Crystal, Method, Remark, Electron Schottky barrier [eV]
"AuZn(110) contact on rhombohedral Al2O3(11-23), fit 2", ML-r2SCAN+rVV10 with HSE06 band edges, this method failed a lab check, 4.5
P-62m TaN(10-10) on I-4 ZnIn2Te4(100), ML-r2SCAN+rVV10 with HSE06 band edges, this method failed a lab check, 0.8
Al(110) contact on TaRuSb(110), ML-r2SCAN+rVV10 with HSE06 band edges, this method failed a lab check, 0.5
"Cr2AlC(0001) contact on TiO2(110) (P42/mnm), fit 2", ML-r2SCAN+rVV10 with HSE06 band edges, this method failed a lab check, 0.4
P-3m1 NiTe2(0001) on P63/mmc Al5C3N(0001), ML-r2SCAN+rVV10 with HSE06 band edges, this method failed a lab check, 1.6
Cu(110) contact on Ca2AsI(0001), ML-r2SCAN+rVV10 with HSE06 band edges, this method failed a lab check, 1.0
PtTe(0001) contact on BeS(100), ML-r2SCAN+rVV10 with HSE06 band edges, this method failed a lab check, 2.9
Ta4AlC3(0001) contact on Ge2Sb2Te5(0001), ML-r2SCAN+rVV10 with HSE06 band edges, this method failed a lab check, -0.1
CuAl2(110) contact on HfS2(0001), ML-r2SCAN+rVV10 with HSE06 band edges, this method failed a lab check, 0.2
Gd2BiO2(001) contact on CaAgAs(10-10), ML-r2SCAN+rVV10 with HSE06 band edges, this method failed a lab check; 4f levels left out, 0.0
"PtCoO2(01-12) contact on MgTa2O6(101), fit 2", ML-r2SCAN+rVV10 with HSE06 band edges, this method failed a lab check, 1.5
"Ti(10-10) contact on tetragonal ZrO2(100), fit 4", ML-r2SCAN+rVV10 with HSE06 band edges, this method failed a lab check, 1.0